Estimates, from a fitted model

Each compound, then its ML-estimated formation enthalpy [eV/atom]
HfAl1.78Zn1.22 = -0.44
GaTe2Zn = -0.54
Rb4CrO5 [I4/m] = -1.90
Mo4Sn3TiY5 = -0.44
HfC2 = -0.48
Sr3N2 [Ia-3] = -0.69
Nd3W3IO13 = -2.83
LiCaO2 = -2.48